Estimated by a model fitted to DFT

monoclinic hafnium oxide, defect pair of a W-for-Hf substitution and a Cu interstitial defect by ML-estimated HSE06 (remark: shallow levels aren't counted) → E(1-/2-) - E_VBM 5.02 eV
4H-silicon carbide, defect pair of a Ga-for-Si substitution and a N interstitial defect by ML-estimated HSE06 → pairing energy (neutral defects, > 0 is attractive) 1.59 eV